Rough figures, taken from calculations and perturbed at random.

The approximate HSE number for the complex binding energy (As_Si⁺ + B_Si⁻ → (As_Si–B_Si)⁰, > 0 is attractive) of As on Si's site next to B on Si's site in 4H-SiC (P63mc) is 0.6 eV.
The approximate r²SCAN functional places the ideal work of separation with unrelaxed surfaces for crystalline Nb₃Ti on an a-ZrO₂ substrate, interfacial oxygen 7 nm⁻² (remark: a learned potential made the glass) at 2.4 J/m^2.
The entry for a Ge substitutional on Y in cubic Y₂O₃ (Ia-3) records the approximate HSE metastable transition level ε(+/0) measured from the VBM as about 4.3 eV.
If you need the complex binding energy (neutral defects, > 0 is attractive) for a pair made of a Mg substitutional on Hf and an Al substitutional on Zr in ordered Hf₀.₅Zr₀.₅O₂ (Pc, an ordered alloy) (remark: the host may rearrange around Al_Zr–Mg_Hf(0); Al_Zr–Mg_Hf can rearrange into a lower defect; the host may rearrange around Mg_Hf(0)), approximate HSE gives about 1.28 eV.
With approximate r²SCAN+rVV10 with HSE06 band edges, the CBO (SnSe₂ relative to HfNCl) for a SnSe₂/HfNCl heterobilayer is -1.4 eV.
Approximate r²SCAN | Ru with Au in solid solution (900 K) | lowest site segregation energy ΔE_seg | -0.8 eV
Within approximate r²SCAN, the three-dimensional diffusion barrier (upper limit) for Ca migration by the interstitial mechanism in InGaZnO4 (P2/m, ordered crystalline, charge +2) comes to about 2.3 eV.
With the approximate PBE0 functional, the complex binding energy (C_N⁻ + V_B⁰ → (C_N–V_B)⁻, > 0 is attractive) for C on N's site next to a vacancy of B in BN (F-43m) (remark: C_N–v_B can rearrange into a lower defect) works out to about 0.9 eV.
For a system consisting of germanium sitting on gallium or indium sites where the In₀.₅Ga₀.₅As layer meets the underlying InP(001) (1.43×10¹⁴ per cm²), the approximate r²SCAN impurity energy difference (In₀.₅Ga₀.₅As bulk minus InP bulk) is -0.27 eV.
The short answer is that the approximate HSE metastable transition level ε(0/−) measured from the VBM for a pair made of a native O interstitial and a Ti substitutional on Ga in monoclinic Ga₂O₃ is 2.1 eV.
The transition level ε(+/0) measured down from the CBM that approximate HSE assigns to a pair made of a Sr substitutional on La and a Ca substitutional on La in rhombohedral LaAlO₃ is 5.37 eV.
In the approximate HSE description of a pair made of a Si substitutional on Ga and an In substitutional on Ga in GaN, the complex binding energy (neutral defects, > 0 is attractive) is about -0.26 eV.
[approximate r²SCAN] The complex binding energy (C_Al⁺ + Ca_Al⁺ → (C_Al–Ca_Al)²⁺, > 0 is attractive) for a pair made of a Ca substitutional on Al and a C substitutional on Al in sapphire (Al₂O₃) (remark: the host may rearrange around C_Al–Ca_Al(+2)) is 0.74 eV.
For a system consisting of Pm-3m ScPd3(111) on R-3m Al4C3(0001) (remark: this method failed a lab check: a barrier's change between two metals on one substrate), the approximate r²SCAN+rVV10 with HSE06 band edges n-type SBH is 0.85 eV.
Modelling a pair made of a Zr substitutional on Sc and a N substitutional on O in bixbyite Sc₂O₃ with approximate r²SCAN, one finds that the lowest total energy found for defects 3.68 Å apart minus that of the nearest pair in the 0 charge state is about 0.54 eV.
The W_sep that approximate r²SCAN+rVV10 assigns to a P6₃/mmc Ti(0001)/Fd-3m LaRh₂(111) junction is 3.25 J/m^2.
Entry for C on As's site next to Te on As's site in zinc-blende AlAs (F-43m): approximate HSE complex binding energy (neutral defects, > 0 is attractive) = 2.55 eV.
Approximate r²SCAN complex binding energy (Ti_Al⁺ + Y_Al⁰ → (Ti_Al–Y_Al)⁺, > 0 is attractive) for a pair made of an Y substitutional on Al and a Ti substitutional on Al in AlN: about 0.67 eV.
